A fitted model's guesses for materials that may not exist:

Formula & Functional & Unrelaxed work of separation W_sep [J/m2] \\
\hline
TaS₂ contact to ML MoS₂ & ML-r²SCAN+rVV10 & 0.3 \\